Formula  Space group  Method  Visible transmittance T<sub>vis</sub> at a film thickness of 10 nm [%]
Sr4Pd3Ga  Pmm2  ML-r2SCAN meta-GGA  41
TcIn<sub>2</sub>Zr<sub>2</sub>Mg<sub>2</sub>Hf  P4mm  ML-r2SCAN meta-GGA  18
Ca3MgAg2  P4/mmm  ML-r2SCAN meta-GGA  48
Mg<sub>4</sub>MnSr  Cmcm  ML-r2SCAN meta-GGA  32